Estimates, from a fitted model

# ML-estimated thermal conductivity k [W/(m K)]
LiClO3 is 1.71
Ti0.58Ta0.42B is 58
NbLaCa2O6 is 1.91
CdSe0.44S0.56 is 6.1
LuKO2 is 5.8
KSbTe2 is 0.80
HgOsCO5 is 2.37
BaGd4SnS9 is 0.75
F-43m Mg0.01Cd0.99Te is 3.92
Hf0.07Zr0.93C0.96 is 29.3
Tl2Ni3S2 is 7.6
cubic ScH3 (Pm-3m) is 14.8
CoGaCe is 4.73
TlGaSe1.5S0.5 is 0.62
Sc0.23Yb1.77Si2O7 is 4.13
Tl2Al2Br3F11 is 1.10
Tc3Se4Br is 1.34
Zn4GeS6 is 2.79
SmAgP0.1Sb1.9 is 18.3
Cu7Cs2Br9 is 0.398
cubic PtCaSb (F-43m) is 20.8
SnMgAs2 is 5.6
Mn4EuS11 is 2.30
tetragonal Ag5NaTe3 (P4_2/mnm) is 0.221